Rough figures, taken from calculations and perturbed at random

Crystal & System & Functional & Remark & Fixed-charge binding energy for Al_Zr(+1) + Ga_Zr(+1) → Al_Zr–Ga_Zr(+2) [eV] \\
\hline
monoclinic ZrO2 & Al on Zr's site next to Ga on Zr's site & approximate HSE06 & the host may rearrange around Al_Zr–Ga_Zr(+2); the host may rearrange around Al_Zr(+1); the host may rearrange around Ga_Zr(+1) & 1.93 \\